Surrogate-model predictions

α-quartz O2Si [No. 154], Si-site Re neighboring an O interstitial | estimated HSE06 (remark: shallow levels aren't counted) | (3+/2+) level relative to the valence band maximum 0.05 eV
wurtzite AlN [P63mc], Ta on Al's site next to Y on Al's site | surrogate HSE06 (remark: shallow levels aren't counted) | (2+/+) level relative to the valence band maximum 3.44 eV
HfSiO4 [I41/amd], Al on Hf's site next to Na on Hf's site | estimated HSE06 (remark: shallow levels aren't counted) | (0/−) level relative to the valence band maximum 0.84 eV
molybdenite (MoS2) [No. 194], Mo-site Si neighboring Ni in an interstitial position | estimated HSE06 (remark: shallow levels aren't counted) | (0/−) level relative to the valence band maximum 0.59 eV
β-Ga2O3, Ga-site Cu neighboring Ga-site Re | ML-estimated HSE06 (remark: shallow levels aren't counted) | (+/0) level relative to the valence band maximum 2.38 eV
monoclinic ZrO2 [P21/c], Sc on Zr's site next to interstitial Ni | ML-HSE06 (remark: shallow levels aren't counted) | (3+/2+) level relative to the valence band maximum 0.18 eV
hexagonal La2O3 [No. 164], La-site P neighboring La-site Si | ML-predicted HSE06 (remark: shallow levels aren't counted) | (3−/4−) level relative to the valence band maximum 5.04 eV
c-Si, substitutional Sc atom neighboring Co in an interstitial position | ML-predicted HSE06 (remark: shallow levels aren't counted) | (+/0) level relative to the valence band maximum 0.09 eV
3C-SiC [F-43m], Sn on C's site next to interstitial H | estimated HSE06 (remark: shallow levels aren't counted) | (+/−) level relative to the valence band maximum 1.93 eV
ordered Hf0.5Zr0.5O2 [No. 7], Hf-site Cu neighboring Hf-site Ge, alloy in an ordered configuration | estimated HSE06 (remark: shallow levels aren't counted) | (3−/5−) level relative to the valence band maximum 4.62 eV
alpha-Al2O3 [No. 167], O-site Cl neighboring Al-site Re | surrogate HSE06 (remark: shallow levels aren't counted) | (3+/2+) level relative to the valence band maximum 2.43 eV
monoclinic HfO2 [P21/c], La on Hf's site next to interstitial Na | ML-HSE06 (remark: shallow levels aren't counted) | (0/2−) level relative to the valence band maximum 5.63 eV
rutile SnO2 [P42/mnm], In on Sn's site next to Y on Sn's site | ML-HSE06 (remark: shallow levels aren't counted) | (0/−) level relative to the valence band maximum 0.89 eV
2H-WSe2 [P63/mmc], F on Se's site next to interstitial O | ML-estimated HSE06 (remark: shallow levels aren't counted) | (+/−) level relative to the valence band maximum 0.71 eV
h-BN, B-site Ag neighboring B-site Zr | ML-HSE06 (remark: shallow levels aren't counted) | (+/0) level relative to the valence band maximum 1.3 eV
zinc-blende Si0.5Ge0.5, Ge vacancy neighboring K in an interstitial position, alloy in an ordered configuration | ML-predicted HSE06 (remark: shallow levels aren't counted) | (−/2−) level relative to the valence band maximum 0.81 eV
CaF2 [No. 225], Ca-site Zr neighboring Mn in an interstitial position | ML-predicted HSE06 (remark: shallow levels aren't counted) | (4+/3+) level relative to the valence band maximum 3.61 eV
cubic Sc2O3 [Ia-3], La on Sc's site next to interstitial Cu | surrogate HSE06 (remark: shallow levels aren't counted) | (+/−) level relative to the valence band maximum 4.9 eV
wurtzite GaN [No. 186], N-site Cl neighboring Ga-site In | ML-estimated HSE06 (remark: shallow levels aren't counted) | (2+/0) level relative to the valence band maximum 2.89 eV
MgO [No. 225], Mg-site B neighboring O-site P | estimated HSE06 (remark: shallow levels aren't counted) | (0/2−) level relative to the valence band maximum 6.34 eV
cubic diamond (C), substitutional Al atom neighboring a substitutional La atom | estimated HSE06 (remark: shallow levels aren't counted) | (0/−) level relative to the valence band maximum 4.01 eV
CuAu-type In0.5Ga0.5As, In-site B neighboring C in an interstitial position, alloy in an ordered configuration | ML-HSE06 (remark: shallow levels aren't counted) | (+/0) level relative to the valence band maximum 0.36 eV
diamond-cubic Ge [No. 227], substitutional C atom neighboring N in an interstitial position | ML-predicted HSE06 (remark: shallow levels aren't counted) | (+/0) level relative to the valence band maximum 0.23 eV
bixbyite O3Y2, Y-site P neighboring Y-site Zn | ML-predicted HSE06 (remark: shallow levels aren't counted) | (2+/+) level relative to the valence band maximum 0.82 eV
cubic BAs [F-43m], Sc on B's site next to interstitial Cl | ML-estimated HSE06 (remark: shallow levels aren't counted) | (+/0) level relative to the valence band maximum 0.95 eV
zinc-blende AsGa, Ga-site K neighboring As-site Se | surrogate HSE06 (remark: shallow levels aren't counted) | (0/−) level relative to the valence band maximum 0.29 eV
zinc-blende InP [No. 216], P-site F neighboring In-site Lu | ML-predicted HSE06 (remark: shallow levels aren't counted) | (2+/+) level relative to the valence band maximum 0.83 eV
rhombohedral AlLaO3 [No. 167], Al-site Sr neighboring La-site W | ML-predicted HSE06 (remark: shallow levels aren't counted) | (3+/2+) level relative to the valence band maximum 0.31 eV
rutile O2Ti [No. 136], Ti-site Hf neighboring Co in an interstitial position | ML-estimated HSE06 (remark: shallow levels aren't counted) | (+/0) level relative to the valence band maximum 3.09 eV
tetragonal O3SrTi [No. 140], Ti-site Sn neighboring Sr-site Ta | ML-HSE06 (remark: shallow levels aren't counted) | (2+/+) level relative to the valence band maximum 3.08 eV
zinc-blende SZn, S vacancy neighboring vanadium in an interstitial position | ML-HSE06 (remark: shallow levels aren't counted) | (4+/2+) level relative to the valence band maximum 0.53 eV
2H-WS2 [P63/mmc], Si on W's site next to interstitial Cr | ML-estimated HSE06 (remark: shallow levels aren't counted) | (+/0) level relative to the valence band maximum 0.02 eV